Values estimated by a neural network for real and hypothetical materials:

formula, space group, method, result
Ag2S2O5, "P1, No. 1", ML-r2SCAN meta-GGA, electronic permittivity 3.58
Y3CuSnSe7, "P63, No. 173", ML-r2SCAN meta-GGA, electronic permittivity by r2SCAN 8.4
CuMg2InS4, "Pmn21, No. 31", ML-r2SCAN meta-GGA, electronic permittivity 5.32
Na2SrCdAs2, Pmc21, ML-r2SCAN and r2SCAN+rVV10, electronic permittivity 9.4
C6H6CdINO3, "P-1, No. 2", ML-r2SCAN meta-GGA, electronic permittivity 3.07
Cs4SrSnSb2Te8, "P21/c, No. 14", ML-r2SCAN meta-GGA, electronic permittivity by r2SCAN 7.45
Li2ZrTeO6, Pnn2, ML-r2SCAN meta-GGA, electronic permittivity by r2SCAN 3.77
Ca2Nb2O7, "Ima2, No. 46", ML-r2SCAN meta-GGA, electronic permittivity 4.62
Fe2(HPO3)F2, "Pnma, No. 62", ML-HSE06 hybrid DFT, electronic permittivity 2.71
Ba2MgSi2O7, P-421m, ML-r2SCAN0, electronic permittivity 2.64
Ba10Ni2Ag2Se9, "I4/mmm, No. 139", ML-r2SCAN meta-GGA, electronic permittivity by r2SCAN 6.85
In24Al7BiP32, "P-43m, No. 215", ML-r2SCAN and r2SCAN+rVV10, electronic permittivity 9.7
CsNb2PS10, "Pc, No. 7", ML-HSE06 hybrid DFT, electronic permittivity 4.86
Ga3AsSe3, "Cm, No. 8", ML-HSE06 hybrid DFT, electronic permittivity 7.57
Hf(CN2)2, "C2/c, No. 15", ML-r2SCAN meta-GGA, electronic permittivity by r2SCAN 4.38
Ca5MgS6, "C2/m, No. 12", ML-r2SCAN+U and HSE06, electronic permittivity 4.58